Machine-learning estimates for materials that may not exist (not calculations)

Compound; Functional; Remark; DC dielectric constant
Si0.45Ba0.31Ge0.24O1.69 glass; ML-r2SCAN; a learned potential made the glass; 8.5
K0.76Sr0.2Bi0.04O0.64 glass; ML-r2SCAN; a learned potential made the glass; 11.6
Y0.47Si0.05Te0.4Se0.08 glass; ML-r2SCAN; a learned potential made the glass; 18.7
amorphous Al76N24 oxynitride with 7% N; ML-r2SCAN; a learned potential made the glass; 9.5
C-Si-H-N glass (31 at.% Si, 24 at.% H and 13 at.% N, balance C, density 2.268 g/cm³); ML-r2SCAN; a learned potential made the glass; 7.6
amorphous Si52N20H17C11 at 2.229 g/cm³; ML-r2SCAN; a learned potential made the glass; 10.7
amorphous Nb63Y37 oxide; ML-r2SCAN; a learned potential made the glass; 21.7
amorphous Zr68Ca32 oxynitride with 43% N; ML-r2SCAN; a learned potential made the glass; 22.8
amorphous Si69Ba16Na15 oxide; ML-r2SCAN; a learned potential made the glass; 6.56
amorphous Si41Mg40B19 oxide; ML-r2SCAN; a learned potential made the glass; 6.18
aluminum silicon boron oxynitride glass (Si/(Al+Si+B) = 0.23, B/(Al+Si+B) = 0.11, N/(N+O) = 0.27); ML-r2SCAN; a learned potential made the glass; 7.8
amorphous Zn49Ga41Al10 oxide; ML-r2SCAN; a learned potential made the glass; 11.5
Hf0.63Ta0.29Y0.08O2.105 glass; ML-r2SCAN; a learned potential made the glass; 19.2
Ag0.03Ge0.04Sb0.07Se0.86 glass; ML-r2SCAN; a learned potential made the glass; 12.4
amorphous Ti55Zn35Nb10 oxide; ML-r2SCAN; a learned potential made the glass; 25.4
non-crystalline (Nb2O5)0.626(ZrO2)0.374; ML-r2SCAN; a learned potential made the glass; 23.3
hafnium aluminum oxynitride glass (Al/(Hf+Al) = 0.24, N/(N+O) = 0.17); ML-r2SCAN; a learned potential made the glass; 18.6
amorphous Sc82P10Al8 oxide; ML-r2SCAN; a learned potential made the glass; 16.7
zirconium tungsten oxynitride glass (W/(Zr+W) = 0.21, N/(N+O) = 0.17); ML-r2SCAN; a learned potential made the glass; 23.2
Ta0.22Ge0.19Si0.12S0.47 glass; ML-r2SCAN; a learned potential made the glass; 13.6
In0.04Ge0.55Te0.41 glass; ML-r2SCAN; a learned potential made the glass; 29.0
Sn0.55Zr0.45O2 glass; ML-r2SCAN; a learned potential made the glass; 17.6
amorphous Ta41Ti34Al25 oxide; ML-r2SCAN; a learned potential made the glass; 17.9
amorphous As42Ba34S24; ML-r2SCAN; a learned potential made the glass; 16.6
zirconium oxynitride glass (N/(N+O) = 0.61); ML-r2SCAN; a learned potential made the glass; 30.4
Al0.56Zr0.24Ba0.2O1.52 glass; ML-r2SCAN; a learned potential made the glass; 12.4
Ti0.6Ba0.4O1.6 glass; ML-r2SCAN; a learned potential made the glass; 17.5
Ta0.44Al0.35Y0.21O1.94 glass; ML-r2SCAN; a learned potential made the glass; 15.1
amorphous Al50B25P25 oxide; ML-r2SCAN; a learned potential made the glass; 5.23
silicon boron oxynitride glass (B/(Si+B) = 0.07, N/(N+O) = 0.35); ML-r2SCAN; a learned potential made the glass; 5.18
aluminum zirconium silicon oxynitride glass (Zr/(Al+Zr+Si) = 0.19, Si/(Al+Zr+Si) = 0.17, N/(N+O) = 0.5); ML-r2SCAN; a learned potential made the glass; 12.5
Zn0.46C0.45N0.09 glass (density 2.417 g/cm³); ML-r2SCAN; a learned potential made the glass; 14.8